Estimates, from a fitted model

# ML-estimated enthalpy of formation [eV atom⁻¹]; ML-estimated total thermal conductivity [W/m·K]; ML-estimated Debye temperature [K]
Cd3Si is 0.07, 39.5, 180
Cl2O5 [P21/c] is -0.03, 2.20, 210
Ba3Mn2 is 0.05, 1.09, 120
RuCu7 is 0.08, 33.4, 330
Tl3Si is 0.13, 18.1, 100
Li4Hg2C4SeO12 is -1.55, 1.26, 290
S2O is -0.54, 3.87, 190
P3Pt2 is -0.56, 12.4, 350
K2PdI4 is -1.09, 0.88, 120
Mn4.2Ba1.8N5.4 is -0.61, 4.88, 380
Ni3O is -0.45, 24.2, 380
Yb2Hf2O7 is -3.79, 2.67, 450
Li4SO5 is -2.25, 2.67, 560
BaSb is -1.13, 1.44, 180
HfAl1.53Zn1.47 is -0.44, 42.4, 390
SP2O6 is -1.89, 3.71, 300
EuNi3 is -0.24, 11.4, 280
EuAl is -0.41, 5.2, 230
NaK2PbCl6 is -1.75, 0.66, 180
RuICl3 is -0.58, 1.58, 150
Na2PdF6 is -2.23, 2.05, 300
BaSn2.32In0.68 is -0.51, 7.4, 170
RbMnS2O8 is -1.85, 2.38, 320
SeF4 is -1.68, 1.28, 180